Task: estimate the ML-r2SCAN result for Ca3TiAu2 (No. 71).
Answer: bulk modulus 45.6 GPa

Q: What does ML-r²SCAN with HSE06's shift give for amorphous Ge25As25Te34Se16 (at.%) (remark: a learned potential made the glass; this method failed a lab check)?
A: The estimated Tauc-plot optical bandgap is 0.76 eV.

Q: What does ML-r2SCAN give for BaCaInZn (No. 216)?
A: The estimated Eg is 0.00 eV.

Task: estimate the ML-r²SCAN with hybrid band edges result for GaN with an a-Hf0.8P0.2O2.1 overlayer (remark: a learned potential made the glass; this method failed a lab check).
Answer: conduction band offset (CBO, Hf0.8P0.2O2.1 relative to GaN) 2.48 eV

Q: What does ML-r²SCAN+U and HSE06 give for Sr4Ta2O9 (No. 165)?
A: The optical dielectric constant is 3.38.

Task: estimate the ML model of a learned potential result for amorphous Ge18Sb8Te74.
Answer: mass density ρm 5.55 g cm⁻³

Task: estimate the ML-PBEsol result for a (10-12) slab of SnY2PaN4 (No. 194).
Answer: workfunction 3.07 eV

Q: What does an ML model of the study of adsorption in HSE06 (starting from r²SCAN's structures) give for a (100) slab of BeP2IrRu2 (No. 6)?
A: The adsorption energy E_ads of OH calculated with the HSE06 hybrid functional is -0.73 eV.

Q: What does ML-r2SCAN give for Li2Mg2W2O9 (No. 165)?
A: The ΔEf is -2.56 eV/atom.

Task: estimate the ML-r2SCAN result for MgTi11B24 (No. 166).
Answer: plasma frequency 3.42 eV

Task: estimate the ML-r2SCAN result for amorphous SrO–SiO2–Sc2O3 (61.1 mol% SrO, 33.7 mol% SiO2, 5.3 mol% Sc2O3) (remark: a learned potential made the glass).
Answer: formation energy per atom (ΔEf) -3.23 eV/atom

Task: estimate the ML-HSE06 result for amorphous Al2O3–Sc2O3–SiO2–Nb2O5 (28.9 mol% Al2O3, 19.8 mol% Sc2O3, 34.7 mol% SiO2, 16.5 mol% Nb2O5) (remark: a learned potential made the glass).
Answer: estimated electronic gap counting tail states 4.74 eV

Task: estimate the ML-r2SCAN result for a neutral Se vacancy in HgPd3Se4 (Pm-3n) (Se-rich).
Answer: ΔEf 2.26 eV

Task: estimate the ML-r2SCAN result for a-Al2O3 covered by crystalline NbTiN2, with 4.5 O/nm² at the interface (remark: a learned potential made the glass; this method failed a lab check).
Answer: EWF 5.30 eV

Task: estimate the ML-r²SCAN+rVV10 result for the (11-20) surface of LiAcZn2Te4 (R3m).
Answer: surface energy σ 0.49 J m-2

Q: What does ML-r2SCAN give for neutral V(Te) in ScPtTe (No. 62) (under tellurium-rich conditions)?
A: The ΔEf is 2.02 eV.